{"compound": "hexagonal Ho(10-11) deposited on rhombohedral CuAlO2(11-20), coincidence cell 3", "method": "ML-r2SCAN+rVV10 with HSE06 band edges", "remark": "this method failed a lab check; 4f levels left out", "electron barrier height [eV]": 1.2}
{"compound": "Fm-3m PtIn2(111) on R3m MoS2(0001)", "method": "ML-r2SCAN+rVV10 with HSE06 band edges", "remark": "this method failed a lab check", "electron barrier height [eV]": 0.4}
{"compound": "cubic TiRu(100) deposited on cubic Y2O3(110)", "method": "ML-r2SCAN+rVV10 with HSE06 band edges", "remark": "this method failed a lab check", "electron barrier height [eV]": 1.3}
{"compound": "CsCl-type SmRh(110) deposited on tetragonal BaWO4(112), coincidence cell 3", "method": "ML-r2SCAN+rVV10 with HSE06 band edges", "remark": "this method failed a lab check; 4f levels left out", "electron barrier height [eV]": 1.1}
{"compound": "Fd-3m ZrW2(111) on Pmc21 AlGaN2(010) [wurtzite (10-10)]", "method": "ML-r2SCAN+rVV10 with HSE06 band edges", "remark": "this method failed a lab check", "electron barrier height [eV]": 1.7}
{"compound": "hexagonal MgB2(10-10) deposited on half-Heusler NbFeSb(110)", "method": "ML-r2SCAN+rVV10 with HSE06 band edges", "remark": "this method failed a lab check", "electron barrier height [eV]": 0.5}
{"compound": "R-3m PdCoO2(0001) on P63/mmc Zr2N2S(0001)", "method": "ML-r2SCAN+rVV10 with HSE06 band edges", "remark": "this method failed a lab check", "electron barrier height [eV]": 0.1}
{"compound": "cubic ZrMo2(111) deposited on tetragonal ZnGeAs2(101), coincidence cell 2", "method": "ML-r2SCAN+rVV10 with HSE06 band edges", "remark": "this method failed a lab check", "electron barrier height [eV]": 0.7}
{"compound": "monoclinic Ni3Sn4(20-1) deposited on orthorhombic Pb3O4(110)", "method": "ML-r2SCAN+rVV10 with HSE06 band edges", "remark": "this method failed a lab check", "electron barrier height [eV]": 0.2}
{"compound": "Fd-3m TiW(100) [bcc (100)] on Ia-3 In2O3(100)", "method": "ML-r2SCAN+rVV10 with HSE06 band edges", "remark": "this method failed a lab check", "electron barrier height [eV]": -0.6}
{"compound": "orthorhombic HfTe5(010) deposited on orthorhombic SrHfO3(010), coincidence cell 2", "method": "ML-r2SCAN+rVV10 with HSE06 band edges", "remark": "this method failed a lab check", "electron barrier height [eV]": 3.6}
{"compound": "body-centered tetragonal In(101) deposited on wurtz-stannite Cu2CdSiS4(010)", "method": "ML-r2SCAN+rVV10 with HSE06 band edges", "remark": "this method failed a lab check", "electron barrier height [eV]": 0.8}
{"compound": "P63/mmc Hf(0001) on Fm-3m SrO(100), fit 2", "method": "ML-r2SCAN+rVV10 with HSE06 band edges", "remark": "this method failed a lab check", "electron barrier height [eV]": 0.4}
{"compound": "cubic Ba3SnO(110) deposited on cubic SiGe(110)", "method": "ML-r2SCAN+rVV10 with HSE06 band edges", "remark": "this method failed a lab check", "electron barrier height [eV]": 0.8}
{"compound": "cubic TaC(100) deposited on hexagonal AlN(10-10)", "method": "ML-r2SCAN+rVV10 with HSE06 band edges", "remark": "this method failed a lab check", "electron barrier height [eV]": 2.8}
{"compound": "Pnma Co2Si(100) on F-43m AlP(100)", "method": "ML-r2SCAN+rVV10 with HSE06 band edges", "remark": "this method failed a lab check", "electron barrier height [eV]": 1.0}
{"compound": "orthorhombic Y3Ge4(001) deposited on trigonal Si3N4(10-10)", "method": "ML-r2SCAN+rVV10 with HSE06 band edges", "remark": "this method failed a lab check", "electron barrier height [eV]": 3.8}
{"compound": "cubic ScSe(100) deposited on hexagonal CuScO2(10-10)", "method": "ML-r2SCAN+rVV10 with HSE06 band edges", "remark": "this method failed a lab check", "electron barrier height [eV]": 1.0}
{"compound": "rutile RuO2(100) deposited on tetragonal Pb2ZrTiO6(100) [perovskite (110)]", "method": "ML-r2SCAN+rVV10 with HSE06 band edges", "remark": "this method failed a lab check", "electron barrier height [eV]": 1.8}
{"compound": "B2 TiRe(110) deposited on hexagonal MoSe2(0001)", "method": "ML-r2SCAN+rVV10 with HSE06 band edges", "remark": "this method failed a lab check", "electron barrier height [eV]": 0.6}
{"compound": "Pm-3m YZn(100) on P4/nmm NdOBr(001)", "method": "ML-r2SCAN+rVV10 with HSE06 band edges", "remark": "this method failed a lab check; 4f levels left out", "electron barrier height [eV]": 1.0}
{"compound": "Fm-3m Pd(111) on Pmmm KAuO2(011), fit 2", "method": "ML-r2SCAN+rVV10 with HSE06 band edges", "remark": "this method failed a lab check", "electron barrier height [eV]": 1.0}
{"compound": "C2/m TaSb2(001) on R-3m Ca2Pt3O8(0001)", "method": "ML-r2SCAN+rVV10 with HSE06 band edges", "remark": "this method failed a lab check", "electron barrier height [eV]": 1.1}
{"compound": "L10 MnPt(001) deposited on hexagonal CuScO2(10-10)", "method": "ML-r2SCAN+rVV10 with HSE06 band edges", "remark": "this method failed a lab check", "electron barrier height [eV]": 1.7}